Machine-learning estimates, not calculations

## monoclinic zirconium dioxide, substitutional Zn impurity at the Zr site next to a substitutional Ba impurity at the Zr site (Zn_Zr–Ba_Zr)
ML-hybrid DFT (HSE06) results
remark: shallow levels aren't counted
transition level ε(0/2−) measured from the VBM: 1.23 eV